Estimates from a network trained on simulations for materials that may not exist:

We ran ML-r²SCAN+rVV10 with HSE06 band edges on the MgS(100) [Fm-3m]/LuPO4(100) [I41/amd] interface and found that its valence-band offset (MgS minus LuPO4) is 2.9 eV. When F-43m GaP(110) on P4mm BaTiO3(110) is calculated with ML-r²SCAN+rVV10 with HSE06 band edges, the valence-band offset (GaP minus BaTiO3) is 3.1 eV. We ran ML-RPBE on the (110) surface of CoNiSi (C2/m) and found that its ΔE_OH* (RPBE) is -0.2 eV. We ran ML-r²SCAN+rVV10 with HSE06 band edges on Fm-3m LaSb(100) on Pca21 HfO2(100) (remark: this method failed a lab check) and found that its n-type barrier height is 1.6 eV. When the (10-11) surface of trigonal TiSbTe2PdO10 (P3) is calculated with an ML model of the study of adsorption in HSE06 (starting from r²SCAN's structures), the CO adsorption energy (HSE06) is -0.7 eV. We ran ML-DFT (r2SCAN) on hexagonal TiAlSi4CO3 (P63/mmc) and found that its estimated VBM–CBM gap is 0.0 eV. We ran ML-HSE06 with spin–orbit coupling on Al0.9375Ga0.0625As/GaAs0.3125P0.6875 on GaAs(001) (remark: this method failed a lab check) and found that its conduction-band offset (GaAs0.3125P0.6875 minus Al0.9375Ga0.0625As) is 0.1 eV. When Pd(100) [Fm-3m] deposited on Si(110) [Fd-3m], lattice match 3 is calculated with ML-r²SCAN+rVV10 (remark: this method failed a lab check), the work per unit area to separate the interface into two free surfaces is 4.5 J/m^2. When amorphous As0.23Sb0.42Te0.35 is calculated with ML-r²SCAN+D3 (remark: a learned potential made the glass), the estimated bandgap energy with band tails omitted is 1.0 eV. We ran ML-r²SCAN with HSE06 band edges on the 6H-SiC(0001)–Lu3Si5 interface (remark: this method failed a lab check) and found that its n-type barrier height is 1.0 eV. We ran ML-DFT (r2SCAN) on orthorhombic CaTe2O5 (Pbcn) and found that its isotope-pure κ_ph at T = 300 K, averaged over directions (BTE, r2SCAN) is 1.2 W/mK. We ran ML-DFT (r2SCAN) on amorphous Ta0.64Hf0.33N0.03 (remark: a learned potential made the glass; the modulus is about 15% above a fully relaxed glass's) and found that its Young's modulus of elasticity is 119 GPa. When C17H19ClN2O (P-1) is calculated with ML-r²SCAN+rVV10, the electron band mass is 7 m0. When the (001) surface of tetragonal Sr2SiO4 (distrontium silicate) (I4/mmm) (from the bulk band edges) is calculated with ML-hybrid DFT (HSE06), the E_vac − E_VBM is 4.2 eV. When K0.5Na0.5SbO3/PbTiO3 on BiAl0.75Lu0.25O3(001) is calculated with an ML model of a dielectric-dependent hybrid with spin–orbit coupling (remark: this method failed a lab check), the conduction-band offset (PbTiO3 minus K0.5Na0.5SbO3) is 1.5 eV. We ran ML-DFT (r2SCAN) on Ba2IrZn2 (C2/m) and found that its unscreened plasma frequency is 2.5 eV. We ran ML-DFT (r2SCAN) on the (01-15) surface of rhombohedral ThHf2TiC4 (R-3m) and found that its vacuum work function is 3.2 eV. When CaZn2P2(0001) [P-3m1] deposited on LaSF(001) [P4/nmm] is calculated with ML-r²SCAN+rVV10 (remark: this method failed a lab check), the work per unit area to separate the interface into two free surfaces is 0.7 J/m^2. When amorphous Si26S53Ge21 is calculated with ML-r²SCAN+D3 (remark: a learned potential made the glass), the ΔE_f is -0.4 eV/atom. When the (Cu_Zn + Zn_Cu) defect complex in tetragonal CuZn3 (I4/mmm) (charge: 0) is calculated with ML-DFT (r2SCAN), the energy required to interchange two atoms on nearby lattice sites is 0.1 eV. When the InGaAs (In fraction 0.5)/In0.5625Al0.4375As0.75P0.25 heterojunction grown on InP(001) is calculated with ML-HSE06 with spin–orbit coupling (remark: this method failed a lab check), the valence-band offset (In0.5Ga0.5As minus In0.5625Al0.4375As0.75P0.25) is 0.3 eV. When the (0001) surface of FeCrO3 (R-3) is calculated with ML-DFT (r2SCAN), the E_vac − E_VBM is 4.5 eV. We ran ML-r²SCAN+rVV10 on monoclinic C2H12ClNNa2O8P2 (P21/m) and found that its hole mass is 15 m0. When the GaN(10-10)–NbPtSi interface is calculated with ML-r²SCAN with HSE06 band edges (remark: this method failed a lab check), the n-type barrier height is 0.9 eV. When the (001) surface of tetragonal ScZr9In2 (P4/mmm) is calculated with ML-DFT (PBEsol), the vacuum work function is 3.8 eV. We ran ML-DFT (r2SCAN) on the (110) surface of tetragonal Zn5TlAs (P4/mmm) and found that its surface energy per unit area is 0.4 J/m^2. When cubic Cd4P2I3 (Pa-3) is calculated with ML-r²SCAN+rVV10, the G is 14 GPa. We ran ML-DFT (r2SCAN) on hexagonal TaRhCo6 (P-6m2) and found that its unscreened plasma frequency is 3.4 eV. We ran ML-DFT (r2SCAN) on cubic ScGaF6 (Fm-3m) (calculated at 300 K) and found that its κ_lat without phonon-isotope scattering is 7 W/mK. When NaTaO3/PbSnO3 on SrTiO3(001) is calculated with an ML model of a dielectric-dependent hybrid with spin–orbit coupling (remark: this method failed a lab check), the valence-band offset (NaTaO3 minus PbSnO3) is -0.9 eV. When amorphous As94Mg6 oxide is calculated with an ML model of a learned potential, the mass density (ρ) is 3.5 g/cm^3. We ran ML-DFT (r2SCAN) on cubic Ba8Pd5Pt (F-43m) and found that its bulk modulus B is 29 GPa.